Neural-network predictions for possibly hypothetical materials (not first-principles results):

Compound & Space group & Case & Functional & Result \\
\hline
TaFeP3 (tantalum iron phosphide) & Cmcm & (131) facet & ML-RPBE & RPBE-calculated hydrogen adsorption energy ΔE_H* -0.3 eV \\
BaZnSnS4 (barium zinc tin sulfide) & Ama2 & (101) facet & an ML model of the study of adsorption in HSE06 (starting from r2SCAN's structures) & ΔE_O* (HSE06) 1.9 eV \\
LaPt2Al intermetallic & P6_3/mmc & (10-12) facet & ML-BEEF-vdW, on RPBE's structures & BEEF-vdW adsorption energy of CO -1.2 eV \\
KLi3Ti4Au6O14(100) surface & Cmcm & - & ML-DFT (r2SCAN) & chlorine adsorption energy calculated with the r²SCAN functional -0.3 eV \\
AlNbO4 & C2/m & (001) surface & an ML model of the study of adsorption in HSE06 (starting from r2SCAN's structures) & ΔE_H* (HSE06) 0.6 eV \\
Rh2IrZn9 & P-1 & (001) surface & ML-RPBE & *CO adsorption energy ΔE from RPBE -1.3 eV \\
TiMnOsAl intermetallic & F-43m & (110) facet & ML-DFT (r2SCAN) & fluorine adsorption energy calculated with the r²SCAN functional -1.9 eV \\
HfVO (hafnium vanadium oxide) & P2_1/c & (011) facet & an ML model of the study of adsorption in HSE06+D4 (starting from r2SCAN's structures) & HSE06-D4 adsorption energy of H2O -1.1 eV \\
La3Ni3Si (lanthanum nickel silicide) & Cmcm & (021) facet & ML-RPBE & RPBE-calculated hydrogen adsorption energy ΔE_H* -0.7 eV \\
YAlO3 (yttrium orthoaluminate) & Pnma & (100) facet & ML-RPBE & RPBE-calculated hydrogen adsorption energy ΔE_H* 1.0 eV \\
HfZrC2 (hafnium zirconium carbide) & I4_1/amd & (105) facet & an ML model of the study of adsorption in HSE06 (starting from r2SCAN+rVV10's structures) & energy of adsorption of CO from the Heyd–Scuseria–Ernzerhof (HSE06) functional -1.5 eV \\
Sc2PtGe (scandium platinum germanide) & P2_1/m & (001) facet & an ML model of the study of adsorption in HSE06+D4 (starting from r2SCAN+rVV10's structures) & HSE06-D4 adsorption energy of CO -1.6 eV \\
Cu4MnSe4 (copper manganese selenide) & I-42m & (211) facet & ML-DFT (r2SCAN) & hydrogen adsorption energy calculated with the r²SCAN functional 0.1 eV \\
Ti3Re2Au intermetallic & P4/mmm & (110) facet & ML-DFT (r2SCAN) & hydrogen adsorption energy calculated with the r²SCAN functional -1.2 eV \\
MoCrMnGa intermetallic & F-43m & (311) facet & ML-RPBE & RPBE-calculated carbon adsorption energy ΔE_C* 1.2 eV \\
Y8Mg3Sc2Ir21 intermetallic & Cmcm & (023) facet & ML-RPBE & RPBE-calculated carbon adsorption energy ΔE_C* 1.3 eV \\